At the ML-DFT-r2SCAN level, Sr2Mg3CdP4 [Cmme] shows a hole polaron binding energy of 41 meV.
According to ML-DFT-r2SCAN, Ca3Au7P2 [P2/m] has an electrical resistivity times electron mean free path (ρ·λ) for transport along the best axis of 16.4 ×10⁻¹⁶ Ω m².
At the ML-r2SCAN+rVV10 shifted to the HSE06 gap level, K2ThCdSe4 [P2/m] shows a direct absorption onset at α = 10 μm⁻¹ of 3.40 eV.
According to ML-r2SCAN+rVV10 shifted to the HSE06 gap, C10Na8LiN3O2 [P2/c] has a refractive index at 589 nm of 1.86.
According to ML-DFT-r2SCAN, Ti2MoGe2 [P4/mbm] has a B/G of 1.80.
At the ML-DFT-r2SCAN level, La4Y2InP6Ir4 [P21/m] shows a formation enthalpy with spin-orbit coupling of -1.31 eV/atom.
According to ML-DFT-r2SCAN, BaCu2Sn2 [I4/mmm] has a first moment of the normalized phonon density of states of 107 cm⁻¹.
According to ML-DFT-r2SCAN, Li2BeO2 [Immm] (300 K) has a c-axis lattice thermal conductivity of 20.4 W m-1 K-1.